C28H22K2CuN6O2S2 (P-1) by ML-r2SCAN+rVV10 → m_h 16.0 m0